NbO6ScZn2 (space group Fm-3m, No. 225) by ML-r2SCAN -> elastic tensor component C12 122 GPa
HfNi5Sc2Y5 (space group P1, No. 1) by ML-r2SCAN -> elastic tensor component C12 61 GPa
CoSc3 (space group Pm, No. 6) by ML-r2SCAN -> elastic tensor component C12 49 GPa
S2Sc10SeY5 (space group C2, No. 5) by ML-r2SCAN+rVV10 and r2SCAN -> elastic tensor component C12 39 GPa
AsBiLa4Se2 (space group P2/m, No. 10) by ML-r2SCAN+rVV10 -> elastic tensor component C12 35 GPa
Al3GaPt2 (space group Pmc21, No. 26) by ML-r2SCAN -> elastic tensor component C12 116 GPa
InN3Sr3 (space group P63/m, No. 176) by ML-r2SCAN -> elastic tensor component C12 39 GPa
Sb3Sc4 (space group I-43d, No. 220) by ML-r2SCAN+rVV10 -> elastic tensor component C12 46 GPa
Al4FeRh (space group Pmma, No. 51) by ML-r2SCAN -> elastic tensor component C12 87 GPa
Ta2PdSe4S2 (space group C2/m) by ML-r2SCAN+rVV10 -> elastic tensor component C12 16 GPa
Tl2Ru11PtSeO51 (space group C2/c) by ML-r2SCAN+U -> elastic tensor component C12 14 GPa
MgPt2ZnGa (space group P3m1) by ML-r2SCAN -> elastic tensor component C12 113 GPa
Sn8H8DyBiO9 (space group P-1) by ML-r2SCAN+rVV10 -> elastic tensor component C12 13 GPa
Ag2Al3La2 (space group C2/m, No. 12) by ML-r2SCAN -> elastic tensor component C12 49 GPa
AsBaK3Sc4Se7 (space group Cm, No. 8) by ML-r2SCAN and PBEsol+U -> elastic tensor component C12 24 GPa
Al6AuInIr6Zn2 (space group Cmcm, No. 63) by ML-r2SCAN -> elastic tensor component C12 124 GPa
metaarsenic acid (space group P-3c1, No. 165) by ML-r2SCAN -> elastic tensor component C12 76 GPa
CuPd3 (space group P63/mmc, No. 194) by ML-r2SCAN -> elastic tensor component C12 149 GPa
Ca3Tc3As7Pd3 (space group P63mc) by ML-r2SCAN -> elastic tensor component C12 68 GPa
FeRh2PdGa4 (space group R-3m) by ML-r2SCAN -> elastic tensor component C12 141 GPa
InLa2Mg (space group Fm-3m, No. 225) by ML-r2SCAN -> elastic tensor component C12 37 GPa
LaP2S2Tm (space group Pnma, No. 62) by ML-r2SCAN+rVV10 -> elastic tensor component C12 42 GPa
Ag3CaO13P3 (space group P21/m, No. 11) by ML-r2SCAN -> elastic tensor component C12 41 GPa
barium zinc orthosilicate (space group Cmc21, No. 36) by ML-r2SCAN -> elastic tensor component C12 57 GPa
Ti4RhZn2 (space group I4/mcm) by ML-r2SCAN -> elastic tensor component C12 103 GPa
RbPaSe2S (space group P4/mmm) by ML-r2SCAN+rVV10 -> elastic tensor component C12 22 GPa
F6GaRb3 (space group Pna21, No. 33) by ML-r2SCAN -> elastic tensor component C12 23 GPa
CaMgIr (space group Pnma) by ML-r2SCAN -> elastic tensor component C12 51 GPa
Al2CNiRh2Ti2 (space group Cm, No. 8) by ML-r2SCAN -> elastic tensor component C12 118 GPa
Ga3La6O5Rh3V (space group Cm, No. 8) by ML-r2SCAN -> elastic tensor component C12 68 GPa
C28H28CoS2O12 (space group P-1, No. 2) by ML-r2SCAN+rVV10 -> elastic tensor component C12 14 GPa
CuGaIr6 (space group Fm-3m, No. 225) by ML-r2SCAN -> elastic tensor component C12 240 GPa